amorphous Hf-Ti-Al-Si-O (cation ratio Hf:Ti:Al:Si = 50:31:11:8) / ML-r²SCAN+rVV10 (remark: a learned potential made the glass) / formation energy: -3.48 eV/atom